Estimated by a model fitted to DFT

compound, method, remark, work of separation [J/m²]
PdCoO2 (0001) [R-3m] covered by Ir2P (100) [Fm-3m], ML-estimated r²SCAN+rVV10, -, 4.9
ZnTe (110) [F-43m] covered by InTe (111) [Fm-3m], ML-estimated r²SCAN+rVV10, this method failed a lab check: work of separation, 0.4
R-3c Al2O3(0001) on P-3m1 CaMg2As2(0001), ML-estimated r²SCAN+rVV10, -, 1.42
PbZrO3 (001) [Pbam] covered by Cu2CdSiTe4 (001) [I-42m], ML-estimated r²SCAN+rVV10, -, 0.77